Machine-learning estimates, not calculations

Calculations on Cu on Hf's site next to Si on O's site in monoclinic HfO2 (P21/c) with ML-HSE06 (remark: shallow levels aren't counted) yield a transition level above valence band (+1/0) of 3.28 eV. Calculations on the (Feᵢ–Li(Si)) defect complex in zinc-blende Si₀.₅Ge₀.₅ (F4̄3m) (an ordered alloy) with ML-predicted HSE06 yield a binding energy (positive if they attract) (between neutral defects) of 1.45 eV. With ML-estimated HSE06, we obtain for the (W(Zr)–In(Zr)) defect complex in baddeleyite (zirconia) a binding energy (positive if they attract) (In_Zr(-1) + W_Zr(+2) → In_Zr–W_Zr(+1)) of 0.6 eV. Calculations on the (Mn(Sn)–F(O)) defect complex in rutile tin dioxide (P4₂/mnm) with surrogate HSE06 (remark: shallow levels aren't counted) yield a transition level above valence band (+2/+1) of 0.58 eV. Calculations on Pt-vacancy-assisted migration of Pt-site Te in platinum with ML-predicted r²SCAN yield a migration barrier of 1.34 eV. Calculations on Cl on Si's site next to Pt on Si's site in 4H-SiC (P63mc) with ML-estimated HSE06 (remark: shallow levels aren't counted) yield a transition level above valence band (+3/+2) of 0.29 eV. With ML-predicted HSE06, we obtain for the (Si(As)–I(As)) defect complex in gallium arsenide a binding energy (positive if they attract) (between neutral defects) of 1.74 eV. With ML-predicted HSE06, we obtain for the (Liᵢ–Ca(Al)) defect complex in rhombohedral lanthanum aluminate (remark: shallow levels aren't counted) a transition level above valence band (+2/+1) of 0.38 eV. Calculations on the (Crᵢ–Mg(B)) defect complex in cubic boron nitride with ML-estimated HSE06 yield a binding energy (positive if they attract) (Mg_B(-1) + Cr_i(+1) → Mg_B–Cr_i(0)) of 1.48 eV. With ML-r²SCAN, we obtain for Cr diffusing interstitially in yttrium oxyfluoride (R3̄m) (rhombohedral, 1+ charge state) a migration barrier of 2.18 eV. With ML-predicted HSE06, we obtain for the (Hᵢ–Cuᵢ) defect complex in gallium nitride (remark: shallow levels aren't counted) a transition level below conduction band (+2/0) of 1.06 eV. With estimated HSE06, we obtain for interstitial Cl next to interstitial Co in C (Fd-3m) a binding energy (positive if they attract) (Cl_i(-1) + Co_i(0) → Cl_i–Co_i(-1)) of 1.79 eV.